Machine-learning estimates, not calculations

ML-estimated DFT-HSE06 predicts that the Ca$_\text{W}$-B$_\text{W}$ complex in tungstenite (S$_{2}$W) (space group P6$_{3}$/mmc) has a binding energy of the complex (isolated defects minus complex) for (B$_\text{W}$–Ca$_\text{W}$)$^{-2}$ from B$_\text{W}^{-1}$ + Ca$_\text{W}^{-1}$ of 0.89 eV. surrogate DFT-HSE06 gives the Y$_\text{Cu}$-Ta$_\text{Cu}$ complex in cuprite Cu$_{2}$O a binding energy of the complex (isolated defects minus complex) for Fermi energy at the valence band edge of -1.73 eV.